Surrogate-model predictions

With surrogate HSE06, we obtain for a complex of the O-on-Te substitution and an interstitial O atom at nearest-neighbour separation in zinc-blende ZnTe an equilibrium binding energy at the conduction band's bottom of 0.62 eV. Calculations on one As atom in place of a host Ge atom next to the Ca-on-Ge substitution in rutile GeO2 in P42/mnm with ML-HSE06 yield a charge-conserving binding energy for As_Ge(+1) + Ca_Ge(-2) → As_Ge–Ca_Ge(-1) of 1.09 eV. With ML-r2SCAN, we obtain for Re on C moving with a neighbouring V_C in TiC (rock-salt) a migration barrier of 4.43 eV. Calculations on the C-on-O substitution immediately neighbouring a single S atom replacing O in Hf0.5Zr0.5O2 in hafnia's polar orthorhombic form, with Hf and Zr in alternate (001) planes with surrogate HSE06 (remark: shallow levels aren't counted) yield a 0/-2 transition level relative to the CBM (downward) of 1.87 eV. Calculations on a complex of a Mn_Si substitution and interstitial Cr in Si-I with ML-predicted HSE06 (remark: shallow levels aren't counted) yield a +1/0 level below the conduction band minimum of 0.49 eV. With ML-estimated HSE06, we obtain for interstitial W atoms [+6] in ZnSe (zinc-blende) a migration enthalpy of 2.1 eV. With estimated HSE06, we obtain for the Sn-on-Al substitution and a vacant Al site on neighbouring sites in zinc-blende AlAs in F-43m a charge-neutral pair binding energy of 1.96 eV. With ML-predicted HSE06, we obtain for a sulfur atom occupying an oxygen site next to an yttrium atom occupying a silicon site in α-quartz SiO2 (remark: shallow levels aren't counted) a transition level for +4/+3 relative to the VBM of 0.33 eV. Calculations on an interstitial Li atom and a single Zr atom replacing La side by side in hexagonal La2O3 with ML-estimated HSE06 yield a binding energy associated with Zr_La(-1) + Li_i(+1) → Zr_La–Li_i(0) of 0.48 eV. With surrogate HSE06, we obtain for W occupying one In site paired with substitutional Sn on the In site at nearest-neighbour distance in zinc-blende InP an association energy for Sn_In(+1) + W_In(0) → Sn_In–W_In(+1) of 0.03 eV. With estimated HSE06, we obtain for Si on Hf's site next to interstitial Be in monoclinic HfO2 a binding energy of the pair in charge state -1 of 1.63 eV. Calculations on Sn at a site normally held by Al in the first coordination shell of a single B atom replacing Al in wurtzite AlN in P63mc with ML-estimated HSE06 (remark: shallow levels aren't counted) yield a thermodynamic charge transition level (+2/+1) from the valence band of 0 eV.